Properties predicted by machine learning for known or invented materials (not calculations):

When TlCsO [C2/m] is calculated with ML-optB86b-vdW, the predicted band-gap energy is 1.28 eV.

We ran ML-DD-RSH-CAM on tellurium at the zinc position in Ti$_3$Zn$_2$O$_8$ [P4$_3$32] (remark: further charges may be stable) and found that its E(0/-) - E$_{VBM}$ is 4.92 eV.